Estimated by a model fitted to DFT

ML-HSE06 gives a nearest-neighbor pair of P substituting for Si and Ag on the Si site in diamond cubic Si (space group Fd-3m) (remark: shallow levels aren't counted) a transition level above valence band (+1/0) of 0.31 eV. ML-estimated r2SCAN gives H interstitial carrying total charge +1 in ZnTe (space group F-43m) (zinc-blende) an activation energy for migration of 0.47 eV.